Compound, Space group, System, Method, Remark, Result
triclinic Ca5Ti2N7, P-1, "Al_N center, in the growth limit that most favours this defect", ML-r²SCAN with HSE06 band edges, further charges may be stable, formation energy with the Fermi level at midgap 4.22 eV
monoclinic ordered In0.5Al0.5Cl2, P2_1/c, Cu_In center, "an ML model of the study of a defect (r²SCAN+rVV10, against HSE06's band edges)", further charges may be stable, defect formation enthalpy at mid-gap E_F under the growth conditions most favourable to the defect 0.64 eV
monoclinic Ag2In2Te3Se, C2, "B_In center, in the growth limit that most favours this defect", ML-r²SCAN+rVV10 with HSE06 band edges, further charges may be stable, formation energy with the Fermi level at midgap 1.51 eV
InAl3As4, P-43m, "Si on Al's site, in the growth that favours it most", ML-r²SCAN with HSE06 band edges, further charges may be stable, formation energy with the Fermi level at midgap 0.43 eV
Be2SiCN4, Pc, interstitial H, "an ML model of the study of a defect (r²SCAN, against HSE06's band edges)", further charges may be stable, defect formation enthalpy at mid-gap E_F under the growth conditions most favourable to the defect 2.76 eV
tetragonal Mg2CdBeS4, I-42m, "Th_Cd center, in the growth limit that most favours this defect", ML-r²SCAN with HSE06 band edges, further charges may be stable, formation energy with the Fermi level at midgap 1.53 eV
monoclinic Na3Y2InSe6, C2/m, "Vac_Na center, in the growth limit that most favours this defect", ML-r²SCAN+rVV10 with HSE06 band edges, further charges may be stable, formation energy with the Fermi level at midgap 0.39 eV
cubic AlIn9As9P, F-43m, "Vac_As center, in the growth limit that most favours this defect", ML-r²SCAN with HSE06 band edges, further charges may be stable, formation energy with the Fermi level at midgap 1.67 eV
Mg2NF, I41/amd, "Zn on Mg's site, in the growth that favours it most", ML-r²SCAN with HSE06 band edges, further charges may be stable, formation energy with the Fermi level at midgap 1.09 eV
W2SeS3, Pm, "Cl on Se's site, in the growth that favours it most", ML-r²SCAN+rVV10 with HSE06 band edges, further charges may be stable, formation energy with the Fermi level at midgap 1.13 eV
Zn3Al14O24, Cm, "Zn on Al's site, in the growth that favours it most", ML-r²SCAN with HSE06 band edges, further charges may be stable, formation energy with the Fermi level at midgap -0.24 eV
trigonal Cd3N2 (cadmium nitride), P-3m1, "Vac_N center, in the growth limit that most favours this defect", ML-r²SCAN+rVV10 with HSE06 band edges, further charges may be stable, formation energy with the Fermi level at midgap 0.05 eV